Surrogate-model predictions

{"formula": "diamond cubic Si", "sg": "Fd-3m", "case": "Si vacancy paired with interstitial Cu", "xc": "ML-estimated HSE06", "remark": "shallow levels aren't counted", "ε(0/-1) referenced to the valence band edge [eV]": 0.66}
{"formula": "4H-SiC", "case": "C vacancy next to a Fe interstitial", "xc": "ML-predicted HSE06", "remark": "shallow levels aren't counted", "ε(0/-1) above the valence band maximum [eV]": 2.45}